1L-WSSe (Se side down) in contact with VTe2 by ML-r2SCAN+rVV10 with HSE06 band edges (remark: this method failed a lab check) -> Schottky barrier to the conduction band 1.5 eV
1L-ZrS3 in contact with TaSe2 by ML-r2SCAN+rVV10 with HSE06 band edges (remark: this method failed a lab check) -> Schottky barrier to the conduction band 0.9 eV
1L-PtSe2 in contact with TiC(100) by ML-r2SCAN+rVV10 with HSE06 band edges (remark: this method failed a lab check) -> Schottky barrier to the conduction band 0.7 eV
1L-WS2 in contact with TiSe2 by ML-r2SCAN+rVV10 with HSE06 band edges (remark: this method failed a lab check) -> Schottky barrier to the conduction band 1.6 eV
monolayer Bi2Se3 on VS2 by ML-r2SCAN+rVV10 with HSE06 band edges (remark: this method failed a lab check) -> Schottky barrier to the conduction band 0.1 eV
1L-InSe in contact with Pt(111) by ML-r2SCAN+rVV10 with HSE06 band edges (remark: this method failed a lab check) -> Schottky barrier to the conduction band 0.7 eV
1L-PtTe2 in contact with NbN(100) by ML-r2SCAN+rVV10 with HSE06 band edges (remark: this method failed a lab check) -> Schottky barrier to the conduction band 0.6 eV
monolayer arsenene on Ir(111) by ML-r2SCAN+rVV10 with HSE06 band edges (remark: this method failed a lab check) -> Schottky barrier to the conduction band 0.9 eV
1L-ZrS2 in contact with Sb(0001) by ML-r2SCAN+rVV10 with HSE06 band edges (remark: this method failed a lab check) -> Schottky barrier to the conduction band 0.3 eV
monolayer WSi2N4 on Re(10-10) by ML-r2SCAN+rVV10 with HSE06 band edges (remark: this method failed a lab check) -> Schottky barrier to the conduction band 0.8 eV
1L-BiOBr in contact with NiTe2 by ML-r2SCAN+rVV10 with HSE06 band edges (remark: this method failed a lab check) -> Schottky barrier to the conduction band -0.2 eV
1L-MoTe2 in contact with Ag(111) by ML-r2SCAN+rVV10 with HSE06 band edges (remark: this method failed a lab check) -> Schottky barrier to the conduction band 0.4 eV
1L-Sb2Te3 in contact with Td-WTe2 by ML-r2SCAN+rVV10 with HSE06 band edges (remark: this method failed a lab check) -> Schottky barrier to the conduction band 0.3 eV
monolayer TiS3 on Pt3Sn(111) by ML-r2SCAN+rVV10 with HSE06 band edges (remark: this method failed a lab check) -> Schottky barrier to the conduction band 0.2 eV
monolayer MoS2 on In(101) by ML-r2SCAN+rVV10 with HSE06 band edges (remark: this method failed a lab check) -> Schottky barrier to the conduction band 0.2 eV
1L-ZrNCl in contact with Ag(111) by ML-r2SCAN+rVV10 with HSE06 band edges (remark: this method failed a lab check) -> Schottky barrier to the conduction band 0.1 eV